silver bismuth molybdenum oxide AgBiMo2O8 (#82), molybdenum hopping between interstitial positions, ion charge: 2, path: the easiest by ML-r2SCAN on a learned potential's paths => migration barrier 1.3 eV
Al4Sb3As (#215), aluminum hopping between interstitial positions, ion charge: 3, path: the easiest by ML-r2SCAN+rVV10 on a learned potential's paths => migration barrier 0.8 eV
thulium indium nitride Tm3InN (#221), migration of the nitrogen vacancy, path: the easiest by ML-r2SCAN on a learned potential's paths => migration barrier 3.8 eV
BiSbO4 (Pnna), O migration by the vacancy mechanism, charge: -2, path: the easiest by ML-r2SCAN on a learned potential's paths => migration barrier 0.7 eV